Estimates, from a fitted model

# ML-estimated forbidden gap [electron volts]; ML-estimated static dielectric constant
BaB2S3.8Se0.2: 3.35 9
Ir1 Se6 Tb3: 0.90 19
Fe0.17ZrS0.08Se1.92: 0.40 29
Sr0.2Ba0.8La2ZnO5 (I4/mcm): 4.75 29
Zn0.2Mn2.8O4: 2.28 13
Ag1 Ge1 Tb1 Te4: 0.56 19
Fe1 O7 Sb2 W1: 1.80 23
triclinic K1 La1 O3 Zn1 (P-1, #2): 4.02 15
Br4 K2 Te1: 2.05 7.4
Ge0.09Sn0.91Sb6Te10: 0.33 200
Ge0.01Sr0.99ClF: 7.87 7.7
Ge0.65Pb0.35Se: 0.85 34
LiYSe2: 2.86 16
hexagonal In2Se1.47Te1.53 (P6_1, #169): 1.41 12
Zn0.1Mn0.9Rh2Se4: 0.73 16
Ge4 K10 Te17 Zn4: 1.21 10
La0.96Fe0.95Sb0.05O3: 2.21 30
CaIn3Ge2HO9: 3.86 13
KV1.7P0.3I3O13: 2.36 15
Ba2Y2Zn0.15Mn3.85O11.08: 1.30 21
Eu0.96CrO1.5S1.5: 1.18 17
Dy1 La1 Se3: 1.52 20
tetragonal Cu2 Er1 O4 (I4_1/a, #88): 1.15 13
Br1 Cd1 O2 Y1: 3.88 14